A sulfur substitutional on oxygen (S_O) in SrZnO2 in Pnma, No. 62 was studied in ML-HSE06 (remark: further charges may be stable), where its (0/+1) donor level above the valence band equals 0.6 eV.
Si vacancy in Ba2TiSiP4 in C2/c was studied in ML-HSE06 (remark: further charges may be stable), where its (0/+1) donor level above the valence band equals 0.9 eV.
Within ML-HSE06, Ti on V's site in TiV4O5 in I4/m (remark: further charges may be stable) is found to have a (0/+1) donor level above the valence band of 1.2 eV.
Interstitial sulfur (S_i) in YCuS2 in Pnma, No. 62 was studied in ML-r2SCAN with HSE06 band edges (remark: further charges may be stable), where its (0/+1) donor level above the valence band equals 0.4 eV.
Within ML-HSE06, a vacant antimony site (Va_Sb) in RbSbO(OH)4 in P-1, No. 2 (remark: further charges may be stable) is found to have a (0/+1) donor level above the valence band of 2.1 eV.
Cu on Li's site in Li5CuS3 in C2/c was studied in ML-DD-RSH-CAM (remark: further charges may be stable), where its (0/+1) donor level above the valence band equals 1.1 eV.
Within ML-HSE06, interstitial selenium (Se_i) in Cd3ZnSe4 in P-43m, No. 215 (remark: further charges may be stable) is found to have a (0/+1) donor level above the valence band of 0.4 eV.
Within ML-r2SCAN with HSE06 band edges, a magnesium substitutional on sodium (Mg_Na) in K5Na3Mo4O16 in P1, No. 1 (remark: further charges may be stable) is found to have a (0/+1) donor level above the valence band of 4.6 eV.
Sr on Ag's site in AgBiRhS3Cl in Amm2 was studied in ML-r2SCAN+rVV10 with HSE06 band edges (remark: further charges may be stable), where its (0/+1) donor level above the valence band equals 1.2 eV.
A chlorine substitutional on oxygen (Cl_O) in SrNiO2 in Cmcm, No. 63 was studied in ML-DD-RSH-CAM (remark: further charges may be stable), where its (0/+1) donor level above the valence band equals 1.7 eV.
Sb on In's site in YIn8Sb6P9 in P-43m was studied in ML-r2SCAN+rVV10 with HSE06 band edges (remark: further charges may be stable), where its (0/+1) donor level above the valence band equals 0.7 eV.
Within ML-HSE06, Sm on Ag's site in Ag2BeGeSe4 in I-4 (remark: further charges may be stable; 4f levels left out) is found to have a (0/+1) donor level above the valence band of 1.2 eV.
Within ML-HSE06, a bismuth substitutional on fluorine (Bi_F) in Cs15K5Na4F24 in P-1, No. 2 (remark: further charges may be stable) is found to have a (0/+1) donor level above the valence band of 3.3 eV.
A vacant selenium site (Va_Se) in CsAcHgSe3 in Cmcm, No. 63 was studied in ML-HSE06 (remark: further charges may be stable), where its (0/+1) donor level above the valence band equals 0.9 eV.
Within ML-DD-RSH-CAM, a vacant phosphorus site (Va_P) in Cd2Sn2AsP3 in C2, No. 5 (remark: further charges may be stable) is found to have a (0/+1) donor level above the valence band of 0.6 eV.
Within ML-r2SCAN+rVV10 with HSE06 band edges, an indium substitutional on scandium (In_Sc) in CaSc2Te4 in Pnma, No. 62 (remark: further charges may be stable) is found to have a (0/+1) donor level above the valence band of 0.0 eV.
A vacant oxygen site (Va_O) in C13H23ClO in P2_1, No. 4 was studied in ML-DD-RSH-CAM (remark: further charges may be stable), where its (0/+1) donor level above the valence band equals 2.6 eV.
F on O's site in BaBi2B4O10 in P21/c was studied in ML-HSE06 (remark: further charges may be stable), where its (0/+1) donor level above the valence band equals 3.6 eV.
S on Hg's site in HgMgS2 in Pmn21 was studied in ML-HSE06 (remark: further charges may be stable), where its (0/+1) donor level above the valence band equals 0.7 eV.
Within ML-DD-RSH-CAM, an aluminum substitutional on magnesium (Al_Mg) in BaMg3TiN4 in Cm, No. 8 (remark: further charges may be stable) is found to have a (0/+1) donor level above the valence band of 3.3 eV.
A selenium-on-cadmium antisite (Se_Cd) in ZnCdSe2 in P3m1, No. 156 was studied in ML-HSE06 (remark: further charges may be stable), where its (0/+1) donor level above the valence band equals 0.5 eV.
A chromium substitutional on cadmium (Cr_Cd) in HgCd2Te3 in Cmc2_1, No. 36 was studied in ML-r2SCAN+rVV10 with HSE06 band edges (remark: further charges may be stable), where its (0/+1) donor level above the valence band equals 0.3 eV.
A boron substitutional on germanium (B_Ge) in SrCa3Ge2 in Pmc2_1, No. 26 was studied in ML-r2SCAN with HSE06 band edges (remark: further charges may be stable), where its (0/+1) donor level above the valence band equals 0.1 eV.
Within ML-DD-RSH-CAM, an indium substitutional on antimony (In_Sb) in CsPbSb in P3m1, No. 156 (remark: further charges may be stable) is found to have a (0/+1) donor level above the valence band of 0.0 eV.
A sodium substitutional on lutetium (Na_Lu) in LuNbO4 in I4_1/a, No. 88 was studied in ML-HSE06 (remark: further charges may be stable), where its (0/+1) donor level above the valence band equals 0.8 eV.
Within ML-r2SCAN with HSE06 band edges, a europium substitutional on tin (Eu_Sn) in Sn5GeTi4O15 in Cmm2, No. 35 (remark: further charges may be stable) is found to have a (0/+1) donor level above the valence band of 1.2 eV.
A silicon-on-selenium antisite (Si_Se) in olivine-type Mg2SiSe4 was studied in ML-HSE06 (remark: further charges may be stable), where its (0/+1) donor level above the valence band equals 1.4 eV.
Within ML-r2SCAN with HSE06 band edges, a holmium substitutional on mercury (Ho_Hg) in Ag2HgGeS4 in Pc, No. 7 (remark: further charges may be stable; 4f levels left out) is found to have a (0/+1) donor level above the valence band of 1.5 eV.
A germanium-on-aluminum antisite (Ge_Al) in AgAlGeTe4 in I-4, No. 82 was studied in ML-r2SCAN+rVV10 with HSE06 band edges (remark: further charges may be stable), where its (0/+1) donor level above the valence band equals 0.9 eV.
Within ML-HSE06, Ba on Cs's site in CsNaTe in P4/nmm (remark: further charges may be stable) is found to have a (0/+1) donor level above the valence band of 2.9 eV.
Ga on P's site in Na3GaP2 in P21/c was studied in ML-DD-RSH-CAM (remark: further charges may be stable), where its (0/+1) donor level above the valence band equals 0.6 eV.
Within ML-r2SCAN+rVV10 with HSE06 band edges, a bromine substitutional on selenium (Br_Se) in GaSiSe3 in C2/m, No. 12 (remark: further charges may be stable) is found to have a (0/+1) donor level above the valence band of 1.5 eV.